Estimates for ideal, clean interfaces

surrogate r²SCAN+rVV10 predicts that a film of TaC(100) [Fm-3m] on La(111) [Fm-3m] has an ideal work of separation (W_sep) of 2.54 J/m^2.
surrogate r²SCAN+rVV10 gives Y(0001) on HfGeO4(001) (scheelite structure) (remark: this method failed a lab check: a work of adhesion's change between two substrates) a separation work of 3.65 J/m^2.